# Output of a DFT surrogate for materials that may not exist (not calculations)

- Mg<sub>2</sub>Pu<sub>3</sub>O<sub>8</sub> (#12), 300 K: ML-r²SCAN anharmonic phonon linewidth as a percentage of phonon frequency (weighted by heat capacity) 2.8
- B<sub>4</sub>Sb<sub>3</sub>As (#215), 300 K: ML-r2SCAN+rVV10 anharmonic phonon linewidth as a percentage of phonon frequency (weighted by heat capacity) 0.1